Compound & Space group & Method & me* along c [mₑ] \\
\hline
GeBr4 & I41/amd & ML-r2SCAN & 0.85 \\
LaBrTe & P-6m2, No. 187 & ML-r2SCAN & 0.39 \\
Ag2CdBr4 & I-42m, No. 121 & ML-r2SCAN+rVV10 & 0.32 \\
KCu2O4 & Pmmn, No. 59 & ML-r2SCAN+U & 3.3 \\